Surrogate-model predictions for known or invented materials (not first-principles results):

ML-DFT (r2SCAN) run on GaNb3N6 (Amm2) finished: bulk elastic modulus = 217 GPa